Within ML-r2SCAN+rVV10 with HSE06 band edges, I-42m Cu2ZnGeS4(001) on R-3m RbDyO2(0001) (remark: 4f levels left out) is found to have a ΔE_v (film relative to the substrate) of -0.83 eV.
Interstitial H (H(i)) in BeAg2SiS4 (I-4, #82) was studied in an ML model of the study of a defect (r2SCAN, against HSE06's band edges) (remark: further charges may be stable), where its defect formation enthalpy at mid-gap E_F under the growth conditions most favourable to the defect equals 1.98 eV.
Within ML-r2SCAN+U and HSE06, VAgF6 (R-3, #148) is found to have a static relative permittivity of 8.4.
Within ML-r2SCAN+U, Mn2O3F (Amm2, #38) (at 300 K) is found to have an isotope-pure lattice thermal conductivity (LTC) of 25.3 W/mK.
MgSrB2O5 (C2, #5) (at 300 K) was studied in ML-r²SCAN, where its isotope-pure lattice thermal conductivity (LTC) equals 2.87 W/mK.
Within ML-r2SCAN+rVV10, B-terminated Mo2B(001) covered by Ag(111) (remark: this method failed a lab check) is found to have a work of separation W_sep of 2.44 J/m2.
Au2Al7N7 (P3m1) was studied in ML-PBEsol, where its electrical resistivity at 300 K equals 17.0 μΩ cm.
The (10-1) surface of PdNi3Co2Li2Sr6 (P2_1, #4) was studied in ML-r²SCAN, where its work function Φ equals 2.40 eV.